Estimates from a network trained on simulations for possibly hypothetical materials (not first-principles results):

When Cs2B12Br12 [R-3] is calculated with ML-r²SCAN+rVV10, the bulk modulus divided by modulus of rigidity is 2.51.

When Cs3Sb7O9Se3 [P63] is calculated with ML-r²SCAN, the predicted direct-gap volume deformation potential aV is 0.26 eV.